ML-r2SCAN predicts that Ga4Se3 [Pnnm] (at 300 K) has a monoisotopic lattice thermal conductivity of 1.22 W m⁻¹ K⁻¹. ML-r2SCAN predicts that Cd3Sb2O6 [Pbam] (at 300 K) has a monoisotopic lattice thermal conductivity of 1.39 W m⁻¹ K⁻¹. ML-r2SCAN gives KLaMg4S6 [R-3m] (temperature: 300) a direction-averaged phonon thermal conductivity of the isotopically pure crystal at 300 K from the Boltzmann transport equation with r2SCAN of 6.9 W m⁻¹ K⁻¹. ML-r2SCAN gives La4 O9 Sc2 [No. 165] (temperature: 300) a direction-averaged phonon thermal conductivity of the isotopically pure crystal at 300 K from the Boltzmann transport equation with r2SCAN of 2.59 W m⁻¹ K⁻¹. ML-r2SCAN predicts that Ag2 La4 Mn1 O10 Pt1 [No. 65] (at 300 K) has a monoisotopic lattice thermal conductivity of 3.4 W m⁻¹ K⁻¹. ML-r2SCAN gives FeCo5S8 [F-43m] (at 300 K) a monoisotopic lattice thermal conductivity of 23.1 W m⁻¹ K⁻¹. ML-r2SCAN predicts that Nb3 O9 Y1 [No. 11] has a direction-averaged phonon thermal conductivity of the isotopically pure crystal at 300 K from the Boltzmann transport equation with r2SCAN of 4.5 W m⁻¹ K⁻¹. ML-r²SCAN+rVV10 predicts that ThNCl [P4/nmm] (at 300 K) has a monoisotopic lattice thermal conductivity of 9.0 W m⁻¹ K⁻¹. ML-r2SCAN predicts that ordered Ti0.5Hf0.5O2 [No. 65] has a direction-averaged phonon thermal conductivity of the isotopically pure crystal at 300 K from the Boltzmann transport equation with r2SCAN of 9.2 W m⁻¹ K⁻¹. ML-r²SCAN+rVV10 gives Gd1 In2 O6 Sc1 [No. 15] a direction-averaged phonon thermal conductivity of the isotopically pure crystal at 300 K from the Boltzmann transport equation with r2SCAN of 6.2 W m⁻¹ K⁻¹. ML-r2SCAN predicts that Ag3 Sb1 Se3 [No. 14] (at 300 K) has a monoisotopic lattice thermal conductivity of 0.34 W m⁻¹ K⁻¹. ML-r2SCAN predicts that Cs1 Nb3 O8 [No. 11] has a direction-averaged phonon thermal conductivity of the isotopically pure crystal at 300 K from the Boltzmann transport equation with r2SCAN of 1.70 W m⁻¹ K⁻¹. ML-r2SCAN predicts that Na2Ca6Si4O15 [P2/c] has a direction-averaged phonon thermal conductivity of the isotopically pure crystal at 300 K from the Boltzmann transport equation with r2SCAN of 2.17 W m⁻¹ K⁻¹. ML-r²SCAN+U gives Mg1 Ni1 O12 P4 [No. 15] (at 300 K) a monoisotopic lattice thermal conductivity of 2.68 W m⁻¹ K⁻¹. ML-r2SCAN predicts that Li5 O4 Sc1 [No. 59] has a direction-averaged phonon thermal conductivity of the isotopically pure crystal at 300 K from the Boltzmann transport equation with r2SCAN of 6.1 W m⁻¹ K⁻¹. ML-r2SCAN gives O3 S1 Zn1 [No. 62] (at 300 K) a monoisotopic lattice thermal conductivity of 1.93 W m⁻¹ K⁻¹.